Compound & Theory & Remark & Work of separation [J/m²] \\
\hline
Mo2C(101)/Rh(111) interface & ML-r2SCAN+rVV10 & this method failed a lab check & 4.47 \\